ML estimates for known or invented materials (not simulated directly)

ML-r2SCAN+rVV10 with HSE06 band edges gives an AuSn₄ (110) (Ccce) contact on BiF₃ (100) (Pnma) (remark: this method failed a lab check) an electron barrier of 1.35 eV.
ML-r2SCAN+rVV10 with HSE06 band edges predicts that a ScSb (100) (Fm-3m) contact on BAs (110) (F-43m) (remark: this method failed a lab check) has an electron barrier of 1.29 eV.
ML-r2SCAN+rVV10 with HSE06 band edges predicts that Cmcm ScGe(001) on P21/c NdCuS2(001) (remark: this method failed a lab check; 4f levels left out) has an electron barrier of 0.57 eV.
ML-r2SCAN+rVV10 with HSE06 band edges gives a ScSb (100) (Fm-3m) contact on TeO₂ (101) (P4₁2₁2) (remark: this method failed a lab check) an electron barrier of 1.03 eV.
ML-r2SCAN+rVV10 with HSE06 band edges predicts that a NbAs (101) (I4₁md) contact on ZnSiN₂ (100) (Pna2₁) (remark: this method failed a lab check) has an electron barrier of 2.27 eV.
ML-r2SCAN+rVV10 with HSE06 band edges gives a LiPd (10-10) (P-6m2) contact on GaN (110) (F-43m) (remark: this method failed a lab check) an electron barrier of 1.15 eV.
ML-r2SCAN+rVV10 with HSE06 band edges gives a HoAs (100) (Fm-3m) contact on 4H SiC (10-10) (remark: this method failed a lab check; 4f levels left out) an electron barrier of 1.78 eV.
ML-r2SCAN+rVV10 with HSE06 band edges predicts that Fm-3m Pt(111) on Fm-3m ScN(100) (remark: this method failed a lab check) has an electron barrier of 0.23 eV.
ML-r2SCAN+rVV10 with HSE06 band edges gives a MgPd (111) (Pm-3m) contact on RuGa₂ (010) (Fddd) (remark: this method failed a lab check) an electron barrier of 0.82 eV.
ML-r2SCAN+rVV10 with HSE06 band edges predicts that a Ti₂C (110) (Fd-3m) contact on SiO₂ (001) (I-42d), lattice match 4 (remark: this method failed a lab check) has an electron barrier of 2.52 eV.
ML-r2SCAN+rVV10 with HSE06 band edges gives P42/mnm RuO2(100) on P63mc GaN(11-20) (remark: this method failed a lab check) an electron barrier of 1.74 eV.
ML-r2SCAN+rVV10 with HSE06 band edges gives a Nb₅Se₄ (100) (I4/m) contact on InN (0001)B (P6₃mc), lattice match 3 (remark: this method failed a lab check) an electron barrier of -0.81 eV.
ML-r2SCAN+rVV10 with HSE06 band edges gives Fm-3m TiC(100) on C2/m BaBiO3(001) (remark: this method failed a lab check) an electron barrier of 0.00 eV.
ML-r2SCAN+rVV10 with HSE06 band edges predicts that a Hf₅Ge₃ (10-10) (P6₃/mcm) contact on Sr₃Ti₂O₇ (001) (I4/mmm) (remark: this method failed a lab check) has an electron barrier of -0.10 eV.
ML-r2SCAN+rVV10 with HSE06 band edges predicts that a Pt (100) (Fm-3m) contact on SnF₄ (001) (I4/mmm) (remark: this method failed a lab check) has an electron barrier of 0.04 eV.
ML-r2SCAN+rVV10 with HSE06 band edges predicts that a B₁₃C₂ (0001) (R-3m) contact on Lu₂O₃ (110) (Ia-3) (remark: this method failed a lab check) has an electron barrier of 1.68 eV.
ML-r2SCAN+rVV10 with HSE06 band edges gives P-6m2 ZrTe(10-10) on Fm-3m Rb2TeCl6(110) (remark: this method failed a lab check) an electron barrier of 0.76 eV.
ML-r2SCAN+rVV10 with HSE06 band edges gives Pnma TiSi(210) on P63/mmc YCuO2(10-10), fit 2 (remark: this method failed a lab check) an electron barrier of 1.69 eV.
ML-r2SCAN+rVV10 with HSE06 band edges gives a Mo₃Te₄ (10-11) (R-3) contact on GaSb (110) (F-43m) (remark: this method failed a lab check) an electron barrier of 0.66 eV.
ML-r2SCAN+rVV10 with HSE06 band edges predicts that P63/mmc Ru(0001) on C2/c Al2Ge2O7(110), fit 2 (remark: this method failed a lab check) has an electron barrier of 1.56 eV.
ML-r2SCAN+rVV10 with HSE06 band edges predicts that a CoS₂ (100) (Pa-3) contact on Sr₂TiO₄ (001) (I4/mmm) (remark: this method failed a lab check) has an electron barrier of 2.45 eV.
ML-r2SCAN+rVV10 with HSE06 band edges predicts that I41/amd YSi2(001) on Cmcm AgCuS(010) (remark: this method failed a lab check) has an electron barrier of 0.56 eV.
ML-r2SCAN+rVV10 with HSE06 band edges gives a TmAu (111) (Pm-3m) contact on CdSe (10-10) (P6₃mc) (remark: this method failed a lab check; 4f levels left out) an electron barrier of -0.21 eV.
ML-r2SCAN+rVV10 with HSE06 band edges gives a Ti (10-11) (P6₃/mmc) contact on Ge₂Sb₂Te₅ (0001) (P-3m1) (remark: this method failed a lab check) an electron barrier of 0.06 eV.
ML-r2SCAN+rVV10 with HSE06 band edges gives an AuSn (0001) (P6₃/mmc) contact on Ba₅Nb₄O₁₅ (0001) (P-3m1) (remark: this method failed a lab check) an electron barrier of 0.53 eV.
ML-r2SCAN+rVV10 with HSE06 band edges gives Pm-3n Nb3Pt(100) on P212121 BaSiO3(001) (remark: this method failed a lab check) an electron barrier of 1.37 eV.
ML-r2SCAN+rVV10 with HSE06 band edges predicts that an Er (10-10) (P6₃/mmc) contact on LiH (100) (Fm-3m) (remark: this method failed a lab check; 4f levels left out) has an electron barrier of 0.85 eV.
ML-r2SCAN+rVV10 with HSE06 band edges gives an YMg (111) (Pm-3m) contact on ZnF₂ (101) (P4₂/mnm) (remark: this method failed a lab check) an electron barrier of 0.61 eV.
ML-r2SCAN+rVV10 with HSE06 band edges gives a CuMnAs (001) (P4/nmm) contact on ZrO₂ (100) (Pca2₁) (remark: this method failed a lab check) an electron barrier of 1.20 eV.
ML-r2SCAN+rVV10 with HSE06 band edges gives Fd-3m SrPd2(100) on Fm-3m KF(100) (remark: this method failed a lab check) an electron barrier of 1.28 eV.
ML-r2SCAN+rVV10 with HSE06 band edges gives Cmcm CaAg(010) on P-3m1 Ge2Sb2Te5(0001) (remark: this method failed a lab check) an electron barrier of -0.12 eV.
ML-r2SCAN+rVV10 with HSE06 band edges gives a V₃Sn (110) (Pm-3n) contact on LaTaO₄ (100) (P2₁/c), lattice match 3 (remark: this method failed a lab check) an electron barrier of 0.37 eV.